These calculated values have been blurred a little, so none is exact.

In the case of Si in Pd at 400 K, the grain-boundary segregation free energy ΔG_seg from approximate r²SCAN is -1.29 eV.
The approximate r²SCAN number for the work of separation W_sep without relaxation of the crystalline MoVN2–amorphous ZrO2 interface, with 2 O/nm² at the interface (remark: a learned potential made the glass) is 3.1 J m-2.
The approximate r²SCAN data give the dopant energy at the interface relative to that in bulk In0.5Ga0.5As for Cu as an interstitial at the interface of In0.5Ga0.5As on InP(001) (0.72×10¹⁴ per cm²) as about 0.00 eV.
In the case of substitutional B on Ge or Si sites at the Si0.5Ge0.5/Si(111) interface (areal density 1.95 × 10¹⁴ cm⁻²) (remark: the alloy is an ordered stand-in), the energy change on moving the impurity from the main interface site to the Si site in the second atomic layer of Si0.5Ge0.5 from approximate HSE is about 0.02 eV.
Note on a-Ti0.50Si0.50/Si interface model 11 with Al_Si in plane 4 (site 1, 4 Si in the first shell): ΔE_seg (bulk reference) with approximate r2SCAN (VASP, relaxed) is about -0.80 eV.
This section concerns aluminum incorporated on the magnesium sublattice paired with fluorine incorporated on the oxygen sublattice in MgO, whose metastable (+2/+1) double donor level below the conduction band in approximate HSE is about 0.71 eV.
For silicon incorporated on the gallium sublattice paired with zinc incorporated on the gallium sublattice in monoclinic Ga2O3, the pairing energy for Si(Ga)[+1] + Zn(Ga)[0] -> (Si(Ga)-Zn(Ga))[+1] (positive = bound) at the approximate HSE level of theory is 0.31 eV.
Method: approximate HSE; property: (-1/-2) double acceptor level above the valence band; structure: lithium incorporated on the gallium sublattice paired with scandium incorporated on the gallium sublattice in GaN; value: 0.74 eV.
Applied to the Sc/Cd2SeTe(001) metal-semiconductor junction (remark: this method failed a lab check: a barrier's change between two contacts on one III–V crystal; this method failed a lab check: a barrier's change between two nitrides or other such compounds on Si or Ge), approximate r2SCAN with HSE06 band edges gives the n-SBH as about -0.36 eV.
Modelling P63/mmc Ti2AlN(0001) on P41212 TeO2(110) (remark: this method failed a lab check: a barrier's change between two metals on one substrate) with approximate r2SCAN+rVV10 with HSE06 band edges, one finds that the n-SBH is 1.77 eV.
Evaluating the highest transition-state energy among solute hops for the nickel–vacancy pair moving on the titanium sublattice in C54 TiSi2 (Fddd, #70) with approximate r²SCAN gives 3.7 eV.
According to approximate HSE, the 3D migration energy barrier E_m for the phosphorus–vacancy pair moving on the nitrogen sublattice in GaN (1+ charge state) equals about 4.80 eV.
Approximate HSE predicts the (+1/-1) transition level above the valence band for fluorine incorporated on the oxygen sublattice paired with lanthanum incorporated on the aluminum sublattice in sapphire (Al2O3) to be 7.46 eV.
We consider In on Ge's site next to N on Ge's site in diamond-cubic Ge (Fd-3m), for which the approximate HSE pairing energy for neutral defects (positive = bound) is about 2.02 eV.
Using approximate r2SCAN+rVV10 with HSE06 band edges, we find that the conduction band step from HfNCl to BiClTe for the BiClTe/HfNCl vdW heterojunction is about -0.15 eV.
The approximate HSE prediction for the highest transition-state energy among solute hops of the zinc–vacancy pair moving on the gallium sublattice in GaSb (4- charge state) (remark: The guest and the vacancy have formal charges of one sign, so they may repel, and be kept together only by the definition) is about 1.45 eV.
